These calculated values have been blurred a little, so none is exact

At the approximate HSE06 level, a Si atom occupying a Hf site paired with a vacancy on the Hf site in monoclinic HfO2 (remark: the host may rearrange around Si_Hf–v_Hf(0); Si_Hf–v_Hf can rearrange into a lower defect) shows a 0/-3 ionization level above the VBM of 1.76 eV.